# Predictions of a model fitted to DFT for materials that may not exist (not calculations)

crystal	space group	theory	imaginary part of the dielectric function at 633 nm
In3Pt2Sr	Pn-3m	ML-r²SCAN	12
Al2Ge5Mo3Sc5W4	R-3m	ML-r²SCAN	24
TiTa5Ni4	P4/mmm	ML-r²SCAN	20
Mg2Pd2Sb	I4/mmm	ML-r²SCAN	13
Ba14Mn2P5	Pm-3m	ML-r2SCAN+rVV10	7
Sr2NiIrGa4	Amm2	ML-r²SCAN	11
B2CrMo2	P4/mbm	ML-r²SCAN	25
PtTi3	Cmcm	ML-r²SCAN	26
Ga2La2Pd3	R-3m	ML-r²SCAN	14
C2Fe2Sc	I4/mmm	ML-r²SCAN	19
KTiAs	P4/nmm	ML-r²SCAN	4
Co4MnPd2Y8Zn6	P3m1	ML-r²SCAN	18
Ba2InPt4Zn3	P-4m2	ML-r²SCAN	15
NbVRh2	P4/mmm	ML-r²SCAN	36
AlN4Sc8Zn3	P-6m2	ML-r²SCAN	9
Au9Cu3La12O16Yb4	C2/m	ML-r²SCAN	4